Machine-learning estimates, not calculations

corundum (aluminum(III) oxide), Fe atom occupying an Al lattice site adjacent to a Co interstitial defect (Fe_Al–Co_i) by estimated DFT-HSE06 (remark: shallow levels aren't counted) → (-1/-2) thermodynamic transition level above the valence band edge 7.43 eV
rocksalt magnesium monoxide, Zn atom occupying a Mg lattice site adjacent to a Mn interstitial defect (Zn_Mg–Mn_i) by estimated DFT-HSE06 (remark: shallow levels aren't counted) → (+2/+1) thermodynamic transition level above the valence band edge 3.09 eV
hexagonal lanthanum sesquioxide [No. 164], Cl atom occupying an O lattice site adjacent to a La interstitial (Cl_O–La_i) by ML-predicted DFT-HSE06 (remark: shallow levels aren't counted) → (-1/-2) thermodynamic transition level above the valence band edge 5.1 eV
HfZrO4 [Pc], Sc on Zr's site next to Si on Zr's site, an ordered alloy by surrogate DFT-HSE06 (remark: shallow levels aren't counted) → (-1/-2) thermodynamic transition level above the valence band edge 5.15 eV